Learned estimates of DFT results for possibly hypothetical materials (not simulated directly):

an ML model of a learned potential gives melt-quenched amorphous Si0.95Sc0.05O1.83N0.1 a density of 2.29 g/cm³.